Estimates for ideal, clean interfaces

compound & functional & remark & work of separation [J m⁻²] \\
\hline
fcc Pd(111) on a β-BeO$_2$H$_2$(101) substrate & surrogate r2SCAN+rVV10 & this method failed a lab check: work of separation & 0.64 \\
P63/mmc CuS(0001) on P-3m1 CaMg2As2(10-11) & surrogate r2SCAN+rVV10 & this method failed a lab check: work of separation & 0.96 \\